Machine-learning estimates (not calculations)

Calculations on Cl on O's site in LaNbP2O9 in P21/m with ML-r2SCAN with HSE06 band edges (remark: further charges may be stable) yield a transition level ε(0/+) measured from the VBM of 3.51 eV.

With ML-r2SCAN with hybrid band edges, we obtain for a Ta₀.₉Sc₀.₁O₂.₀₆N₀.₂₃/4H-SiC gate stack (remark: a learned potential made the glass; this method failed a lab check) a CBM of the insulator relative to the semiconductor of 0.14 eV.

With ML-r2SCAN+rVV10 with HSE06 band edges, we obtain for hexagonal NdGa₂ (0001) on orthorhombic Ag₂BaSnSe₄ (001) (remark: this method failed a lab check; 4f levels left out) an electron injection barrier of 0.44 eV.

Calculations on Rb₅Y₃Si₃PbSe₆O₂₇ in Pna2₁ with ML-r²SCAN yield an average electron effective mass of 3.6 mₑ.

Calculations on amorphous Zn52Ge40In8 oxide with ML-r2SCAN+rVV10 (remark: a learned potential made the glass) yield a ΔE_f of -1.68 eV per atom.

With ML-r²SCAN, we obtain for cadmium hydroxyfluoride (Cd(OH)F) in P-3m1 a formation energy of -1.61 eV per atom.

With an ML model of a dielectric-dependent hybrid with spin–orbit coupling, we obtain for the PbSnO₃/SrZrO₃ interface on La₀.₅Bi₀.₅Sc₀.₅Lu₀.₅O₃(001) (remark: this method failed a lab check) a CBM of the second layer relative to the first layer of 1.92 eV.

Calculations on the SrₓPb₁₋ₓTiO₃ (x = 0.5)/KNbO₃ interface on SrGeO₃(001) with an ML model of a dielectric-dependent hybrid with spin–orbit coupling (remark: this method failed a lab check) yield a VBM of the first layer relative to the second layer of 1.33 eV.

Calculations on Sn₈PtMg₇O₂₄ in P4mm with ML-r2SCANh yield a static dielectric constant of 10.6.

Calculations on SiO₂ with a crystalline AlTc metal gate with ML-r²SCAN (remark: a learned potential made the glass) yield an ideal work of separation with unrelaxed surfaces of 1.13 J m-2.

With ML-r²SCAN, we obtain for CoLiS₂ in I-42d a G-modulus of 20.0 GPa.

Calculations on bilayer NaOH with ML-r2SCAN+rVV10 (remark: this method failed a lab check) yield an interlayer separation energy of 0.379 J m-2.

With ML-r2SCAN+rVV10, we obtain for hexagonal Cr₂AlC (0001) on a cubic ZnGa₂O₄ (100) substrate (remark: this method failed a lab check) a work of interfacial separation of 3.25 J m-2.

Calculations on Rb4La2BeP4 in I-42m with ML-HSE06 yield an estimated band gap of 1.43 eV.

With ML-r²SCAN, we obtain for Al₆Ga₄O₁₅ in R3 (at T = 300 K) a lattice thermal conductivity without isotope scattering of 12.2 W/(m K).

Calculations on ZrMg₇LaN₇ (111) in C2/m (from the bulk band edges) with ML-r²SCAN yield an ionization potential (IP) of 3.10 eV.

Calculations on Pd₂Ni₃TaSe₁₀ in P-4 with ML-r²SCAN yield a G-modulus of 19.0 GPa.

With ML-r²SCAN, we obtain for a-Pb₃₆Ge₃₀Se₃₄ (remark: a learned potential made the glass) a zero-frequency dielectric constant of 29.3.

With ML-HSE06, we obtain for NbZn₂YN₄ (120) in Pmn2₁ (from the bulk band edges) an ionization potential (IP) of 4.91 eV.

Calculations on C₃H₇CaNO₆ in Pna2₁ with ML-HSE06 yield an estimated band gap of 6.54 eV.

Calculations on BiRu₂Y₆ (101) in Immm with an ML model of the study of adsorption in HSE06 (starting from r2SCAN's structures) yield a ΔE_O* (HSE06) of -3.15 eV.

Calculations on the InₓGa₁₋ₓN (x = 0.125)/In₀.₃₁₂₅Al₀.₃₇₅Ga₀.₃₁₂₅N interface on AlN(0001) with ML-HSE06 with spin–orbit coupling (remark: this method failed a lab check) yield a CBM of the second layer relative to the first layer of -0.12 eV.

Calculations on a neutral missing copper atom in SnCuTi in P6₃mc (Cu-rich limit) with ML-r²SCAN yield an energy of formation of 0.36 eV.

Calculations on Sb on Sn's site in Cd2SnSiP4 in I-4 with ML-DD-RSH-CAM (remark: further charges may be stable) yield a transition level ε(0/+) measured from the VBM of 1.57 eV.

With ML-r²SCAN, we obtain for a neutral missing selenium atom in Se₂Ge in Pnma (Se-rich limit) an energy of formation of 1.15 eV.

With ML-r2SCAN+rVV10, we obtain for P₁₈H₁₀MnN₄ in P-1 a formation energy of -0.15 eV per atom.

With ML-r2SCAN with HSE06 band edges, we obtain for V on Sr's site in BaSr3F8 in Pm-3m (remark: further charges may be stable) a transition level ε(-/0) measured from the VBM of 7.83 eV.

Calculations on amorphous Si53Se47 with ML-HSE06 (remark: a learned potential made the glass) yield an estimated bandgap without tail states of 2.37 eV.

With ML-r2SCAN with HSE06 band edges, we obtain for NbRh₃ on BAs (001) (remark: this method failed a lab check) an electron injection barrier of 1.37 eV.

Calculations on Cu3Au(111) on TiSi2(111) (C49 structure) with ML-r2SCAN+rVV10 (remark: this method failed a lab check) yield a work of separation (WoS) of 2.50 J m-2.

With ML-r²SCAN, we obtain for a dilute Si impurity in bcc vanadium a solution energy referenced to the solute's elemental chemical potential of -1.56 eV.

With ML-r²SCAN, we obtain for WGdO₄Cl in P-1 (at T = 300 K) a lattice thermal conductivity without isotope scattering of 1.55 W/(m K).